According to ML-r2SCAN, amorphous Fe80B15W5 (remark: a learned potential made the glass) has a density of 8.29 g/cm³.